compound; method; ΔG_seg (bulk → GB) [eV]
Mg-doped Ni at 700 K; ML-r2SCAN; -0.6
Ba in Ti at 800 K; ML-r2SCAN; -0.6
potassium in hexagonal close-packed cobalt at 900 K; ML-r2SCAN; -1.7
P-doped Al at 500 K; ML-r2SCAN; -0.6
Ca-doped Ta at 450 K; ML-r2SCAN; -1.2
Sr-doped Ni at 400 K; ML-r2SCAN; -2.2
Al-doped Au at 400 K; ML-r2SCAN; -0.3
Br-doped Ta at 500 K; ML-r2SCAN; -1.6
Fe-doped Pt at 550 K; ML-r2SCAN; 0.1
Li-doped Cu at 850 K; ML-r2SCAN; -0.2
I-doped Cu at 750 K; ML-r2SCAN; -1.3
Cl-doped Al at 900 K; ML-r2SCAN; -1.4